Neural-network predictions for known or invented materials

We ran ML-DFT-r2SCAN on HfTi2Mo3 (space group P2221) and found that its E_form is -0.05 eV atom⁻¹.